Cu3Au(111) contact to 1L-WSSe (S side down) / ML-r²SCAN+rVV10 / unrelaxed work of separation: 0.72 J/m²